These calculated values have been blurred a little, so none is exact

According to approximate HSE06, one C atom in place of a host O atom directly beside substitutional Zr on the Hf site in HfO2 (Pca21) has a complex binding energy for total charge -2 of -0.15 eV.

According to approximate HSE06, the first-neighbour pair formed by a single B atom replacing Ga and Si at a site normally held by Ga in zinc-blende GaAs has a binding energy of the +1 complex of -0.29 eV.